Estimated by a model fitted to DFT

Fm-3m La(100) on P6/mmm YCu5(10-10) was studied in ML-estimated r2SCAN+rVV10, where its work of separation (WoS) equals 2.39 J m-2.
Within ML-estimated r2SCAN+rVV10, CoSi (111) on a MoP (0001) substrate is found to have a work of separation (WoS) of 5.06 J m-2.
Within ML-estimated r2SCAN+rVV10, Cu (100) on a Bi2Te2Se (0001) substrate (remark: this method failed a lab check: work of separation) is found to have a work of separation (WoS) of 1.05 J m-2.
Within ML-estimated r2SCAN+rVV10, Si3Ge (112) [diamond structure (110)] on a RuSb2 (110) substrate is found to have a work of separation (WoS) of 1.58 J m-2.
Ru5Si3 (110) on a ZrTe3 (10-1) substrate was studied in ML-estimated r2SCAN+rVV10, where its work of separation (WoS) equals 2.39 J m-2.
Cr (110) in contact with GaPO4 (01−12) was studied in ML-estimated r2SCAN+rVV10 (remark: this method failed a lab check: a work of adhesion's change between two substrates), where its interfacial cleavage energy equals 1.8 J m-2.
Within ML-estimated r2SCAN+rVV10, I41/a BaAu2O4(112) on Fd-3m Ag2MoO4(110) is found to have a work of separation (WoS) of 1.8 J m-2.
Within ML-estimated r2SCAN+rVV10, Imm2 Cu2GeTe3(101) on P42/nmc ZrO2(101) (remark: this method failed a lab check: work of separation) is found to have a work of separation (WoS) of 0.76 J m-2.
Within ML-estimated r2SCAN+rVV10, NiAl(110) on Ti-ended Ti2AlC(0001) (211 MAX structure) (remark: this method has passed no lab check, and failed one on pairs that react) is found to have an interfacial cleavage energy of 4.23 J m-2.
Within ML-estimated r2SCAN+rVV10, MnPd (001) on a CdCl2 (0001) substrate (remark: this method failed a lab check: work of separation) is found to have a work of separation (WoS) of 0.75 J m-2.
Within ML-estimated r2SCAN+rVV10, WSi2 (001) on an AlO2H (100) substrate (remark: this method failed a lab check: work of separation) is found to have a work of separation (WoS) of 0.38 J m-2.
Within ML-estimated r2SCAN+rVV10, TaRu (101) on a KLaTe2 (11-20) substrate (remark: this method failed a lab check: work of separation) is found to have a work of separation (WoS) of 1.31 J m-2.